Machine-learning estimates, not calculations

Calculations on the Sn-ended orthorhombic perovskite-structured SrSnO3(010)/CoAl(110) interface with ML-estimated r2SCAN+rVV10 (remark: this method failed a lab check: a work of adhesion's change between two substrates) yield a work of separation of 2.1 J/m².

With ML-estimated r2SCAN+rVV10, we obtain for LiPd(0001) on Mg(0001) a work of separation of 2.6 J/m².

With ML-estimated r2SCAN+rVV10, we obtain for Ge(110) on CdTe(110) a work of separation of 0.9 J/m².

With ML-estimated r2SCAN+rVV10, we obtain for NiSb(10-11) on VB2(10-12) a work of separation of 3.6 J/m².